These calculated values have been blurred a little, so none is exact

approximate HSE06 predicts that Ba substituting for Hf and a single F atom replacing O side by side in monoclinic HfO2 (remark: the host may rearrange around Ba_Hf(0)) has a binding energy (positive if they attract) (between neutral defects) of 4.87 eV.